Machine-learning estimates for real and hypothetical materials (not calculations).

ML-r2SCAN with hybrid band edges run on a-Ge0.9Sm0.1O1.95/InGaP2 (remark: a learned potential made the glass; this method failed a lab check; 4f levels left out) finished: E_c(Ge0.9Sm0.1O1.95) - E_c(InGaP2) = 0.90 eV
ML-r2SCAN+rVV10 run on HfCrAs2 in P-3m1 finished: bulk modulus B_0 = 114 GPa
ML-HSE06 run on monoclinic GaO8V3 in No. 8 finished: high-frequency dielectric constant = 5.35
ML-r2SCAN run on GaSb (001) with a NiSi overlayer finished: interfacial energy = 1.16 J m-2